Surrogate-model predictions

When Cu2ZnSnS4 (001) with a TlCl (100) overlayer is calculated with surrogate r2SCAN+rVV10, the work of separation is 0.47 J/m².

We ran surrogate r2SCAN+rVV10 on an Ag (111)/KBr (110) stack (remark: this method failed a lab check: a work of adhesion's change between two substrates) and found that its work of separation is 0.41 J/m².

We ran surrogate r2SCAN+rVV10 on V3Sb (110) with a ZrSiSe (001) overlayer and found that its work of separation is 2.15 J/m².

We ran surrogate r2SCAN+rVV10 on hexagonal CdS (11-20) with a FeNi3 (110) overlayer (remark: this method failed a lab check: work of separation) and found that its work of separation is 1.83 J/m².

We ran surrogate r2SCAN+rVV10 on Rh (111) with a TmIn3 (111) overlayer and found that its work of separation is 3.53 J/m².

When Pm-3n Mo3Si(100) on Fm-3m Ag(111) is calculated with surrogate r2SCAN+rVV10, the work of separation is 2.58 J/m².

When ZnTe (110) with a V3B4 (001) overlayer is calculated with surrogate r2SCAN+rVV10 (remark: this method failed a lab check: work of separation), the work of separation is 2.08 J/m².

When LuMg (111) with an α-W (110) overlayer is calculated with surrogate r2SCAN+rVV10, the work of separation is 3.21 J/m².